ML-HSE06 + SOC predicts that Cu3TaO4 (R-3m) has a hole mass of 3.4 m_e.

ML-r2SCAN with HSE06 band edges gives a Mo interstitial defect (Moᵢ) in Ta₂O₅ (tantalum oxide) (No. 8) (growth conditions giving the lowest defect formation energy) (remark: further charges may be stable) a formation energy with Fermi level in mid gap of 0.31 eV.

ML-r²SCAN predicts that Pt₂Ga intermetallic (No. 189) has a phonon-limited resistivity at 300 K of 23.9 μΩ cm.

ML-r2SCAN with HSE06 band edges gives a vacancy on the As sublattice (VAs) in Mg₂Sn₂As₃P (No. 5) (remark: further charges may be stable) a transition level above valence band (+1/0) of 0.57 eV.

ML-r2SCAN+rVV10 with HSE06 band edges predicts that B1 CdO(100) grown on orthorhombic ScAlN₂(010) [wurtzite (10-10)], fit 2 has a valence offset (film less substrate) of -0.92 eV.

ML-r2SCAN with HSE06's shift predicts that amorphous Ge20Ga22S33Te25 (remark: a learned potential made the glass; this method failed a lab check) has a predicted Tauc gap of 1.04 eV.

ML-HSE06 predicts that Cu₆BiO₈ (copper bismuth oxide) (No. 2) has a predicted band gap of 1.33 eV.

ML-r2SCAN+rVV10 gives C₂₄H₂₀Pt₃N₁₀O₁₀ (No. 2) a hole mass of 6.6 m_e.